| formula | space group | case | theory | remark | result |
|---|---|---|---|---|---|
| Fddd TiSi2(001) on R-3m GeSb2Te4(0001) | - | - | ML-r²SCAN+rVV10 | this method failed a lab check | work of separation 0.88 J m⁻² |
| a-La0.94Zr0.06O1.4N0.09 | - | - | ML-r²SCAN+rVV10 | a learned potential made the glass | Young's modulus (Y) 77 GPa |
| Mg(0001)/LiAlO2(100) interface | - | - | ML-r²SCAN+rVV10 with HSE06 band edges | - | n-SBH 1.72 eV |
| monoclinic Li2W5S12 | No. 3 | - | ML-r²SCAN+D4 | - | predicted bandgap 1.52 eV |
| AgNbO3/PbTiO3 heterostructure, (001) orientation, at the in-plane lattice constant of SrTiO3 | - | - | an ML model of a dielectric-dependent hybrid + spin-orbit coupling | this method failed a lab check | conduction band offset ΔEc (positive if lower in the first layer) 0.46 eV |
| orthorhombic Y3VO6(110) surface | No. 36 | - | ML-r²SCAN+U | - | specific surface energy 1.11 J m⁻² |
| triclinic C8H12N2O5 | No. 2 | - | ML-r²SCAN+rVV10 | - | bulk modulus B 17.8 GPa |
| film of a-Al0.9Tb0.1O1.5 on 4H-SiC | - | - | ML-r²SCAN with hybrid band edges | a learned potential made the glass; this method failed a lab check; 4f levels left out | conduction band offset ΔEc (positive if lower in the semiconductor) 0.95 eV |
| scheelite-type TbCrO4 | - | - | ML-HSE06, on the structure from r²SCAN+U | - | ε_inf 4.56 |
| ML SnSe in contact with Pt(111) | - | - | ML-r²SCAN+rVV10 | - | energy per unit area to separate the interface into unrelaxed slabs 1.91 J m⁻² |
| La2AlIrO6 | P21/c | - | ML-HSE06, on the structure from B3LYP | - | optical dielectric constant ε∞ calculated with HSE06 4.96 |
| tetragonal Y3RuCo2(101) surface | No. 123 | - | ML-r2SCAN | - | E_vac − EF 3.19 eV |
| Al4As3P | P-43m | P on Al's site | ML-DD-RSH-CAM | further charges may be stable | E(0/-) - E_VBM 2.21 eV |
| cubic Mg3SO4 | No. 221 | Ho replacing S (Ho_S) | ML-r²SCAN with HSE06 band edges | further charges may be stable; 4f levels left out | E(+/0) - E_VBM 2.04 eV |
| monoclinic CaPdF5 | No. 15 | - | ML-r²SCAN and HSE06 | - | ε_inf 2.74 |
| monoclinic Ta3Al2Si4(102) surface | No. 5 | - | ML-r2SCAN | - | specific surface energy 2.21 J m⁻² |
| a-Ta0.44Sc0.26Si0.24Al0.06O1.42N0.42 | - | - | ML-r2SCAN | a learned potential made the glass | predicted band gap (tail states included) 2.90 eV |
| NaF(100) on a KLaO2(10-14) substrate | - | - | ML-r²SCAN+rVV10 with HSE06 band edges | - | valence band offset ΔEv (positive if lower in the substrate) -3.58 eV |
| Ta4SiSe | P4/mcc | (001) surface | ML-r2SCAN | - | E_vac − EF 4.14 eV |
| MgTi4S8 | R-3m | - | ML-rev-vdW-DF2 | - | predicted bandgap 0.00 eV |
| hexagonal KNi2AlO6(41-50) surface | No. 176 | - | an ML model of the study of adsorption in HSE06 (starting from r²SCAN's structures) | - | adsorption energy E_ads of H at the HSE06 level -2.40 eV |
| monoclinic Ba6TeSe3O2 | No. 12 | - | ML-r²SCAN and r²SCAN+rVV10 | - | static k value 16.8 |
| TiAl(101)/TiO2-terminated SrTiO3(001) interface | - | - | ML-r²SCAN+rVV10 with HSE06 band edges | - | n-SBH 0.00 eV |
| chalcopyrite MgSnP2 | - | native P interstitial (P_i) | ML-r²SCAN with HSE06 band edges | further charges may be stable | E(+/0) - E_VBM 0.96 eV |